Calculated results with some random noise added

Within approximate HSE06, zinc in place of one silicon atom next to a fluorine interstitial in silicon is found to have a neutral-state association energy of 1.99 eV.
Within approximate HSE06, a vacant F site next to H at an interstitial site in CaF2 (space group Fm-3m) is found to have a binding energy for E_F pinned at the host's own trapped hole's level of -0.54 eV.
Substitutional Ge on the Si sublattice beside Al on the Si site in beta-Si3N4 (space group P63/m) was studied in approximate HSE06 (remark: Al_Si–Ge_Si(-3) has rearranged away from the named sites; some electrons of Al_Si–Ge_Si(-3) may be the host's own), where its energy lowering upon pairing, Al_Si(-1) + Ge_Si(-2) → Al_Si–Ge_Si(-3) equals -0.69 eV.
A nearest-neighbor pair of an extra, interstitial Li atom and N at an O site in β-Ga2O3 was studied in approximate HSE06, where its pair binding energy for a Fermi level at the conduction band's bottom equals 0.57 eV.